# Neural-network predictions for materials that may not exist (not calculations)

Calculations on Mn3Zr7In3Sb3 (P-62m) with ML-DFT (r2SCAN) yield an ω$_{p}$ of 2.04 eV.
Calculations on Nb3PdNd3Ge2 (P-62m, hexagonal) with ML-DFT (r2SCAN) yield an ω$_{p}$ of 2.45 eV.
Calculations on BeTa$_{3}$B$_{5}$ (Amm2) with ML-DFT (r2SCAN) yield an ω$_{p}$ of 5.97 eV.
Calculations on Co$_{2}$SiP$_{2}$Ir$_{8}$Pt$_{5}$ (Cmc2$_{1}$) with ML-DFT (r2SCAN) yield an ω$_{p}$ of 2.77 eV.
With ML-r2SCAN+rVV10, from the Fermi surface, we obtain for Mo$_{2}$VTe$_{6}$ (C2/m) an average Drude plasma frequency of 1.38 eV.
Calculations on HfSnAu2 (Pmmn) with ML-DFT (r2SCAN) yield an ω$_{p}$ of 4.20 eV.
With ML-DFT (r2SCAN), we obtain for Ni$_{2}$Fe (Cmcm) an ω$_{p}$ of 6.44 eV.
Calculations on La$_{2}$ZrNiGe$_{3}$Pd$_{11}$ (P$\bar{4}$m2) with ML-DFT (r2SCAN) yield an ω$_{p}$ of 2.80 eV.
Calculations on Co3Y3Si4 (Im-3m) with ML-DFT (r2SCAN) yield an ω$_{p}$ of 2.26 eV.
With ML-DFT (r2SCAN), we obtain for GaZn$_{2}$Zr$_{2}$Si (P$\bar{6}$m2) an ω$_{p}$ of 3.50 eV.
Calculations on Al$_{2}$Ni$_{3}$Mg (P6$_{3}$/mmc) with ML-DFT (r2SCAN) yield an ω$_{p}$ of 5.19 eV.
With ML-r2SCAN+rVV10, we obtain for PdBaP$_{2}$ (Amm2) an ω$_{p}$ of 3.33 eV.
Calculations on CoLaGe$_{3}$ (I4mm) with ML-DFT (r2SCAN) yield an ω$_{p}$ of 3.46 eV.
Calculations on InCeGe (P6$_{3}$/mmc) with ML-DFT (r2SCAN) yield an ω$_{p}$ of 1.60 eV.
With ML-DFT (r2SCAN), we obtain for Ag$_{21}$Lu$_{5}$Y$_{15}$Te$_{7}$ (I4/mmm) an ω$_{p}$ of 2.67 eV.
Calculations on Ti3C2 (Pbcm) with ML-DFT (r2SCAN) yield an ω$_{p}$ of 2.65 eV.
With ML-DFT (r2SCAN), we obtain for Zn$_{34}$Mn$_{9}$MgBa (P4/mmm) an ω$_{p}$ of 3.27 eV.
Calculations on Al$_{5}$Ga$_{3}$Sc$_{2}$ (P$\bar{4}$m2) with ML-DFT (r2SCAN) yield an ω$_{p}$ of 4.83 eV.
Calculations on Ag4MgPd3O8 (P1) with ML-DFT (r2SCAN) yield an ω$_{p}$ of 1.13 eV.
With ML-DFT (r2SCAN), we obtain for Cu$_{4}$La$_{3}$Sb$_{4}$ (Immm) an ω$_{p}$ of 2.76 eV.
With ML-DFT (r2SCAN), we obtain for ZnCu$_{4}$Ni$_{7}$ (P$\bar{1}$) an ω$_{p}$ of 4.54 eV.
Calculations on NiMo$_{3}$Ge$_{3}$ (C2/m) with ML-DFT (r2SCAN) yield a r2SCAN plasma frequency of 2.22 eV.
Calculations on CuNiNb$_{6}$ (Imm2) with ML-DFT (r2SCAN) yield an ω$_{p}$ of 3.71 eV.
With ML-DFT (r2SCAN), we obtain for Pt$_{4}$Ir$_{4}$Lu (P4$_{2}$/nmc) an ω$_{p}$ of 4.81 eV.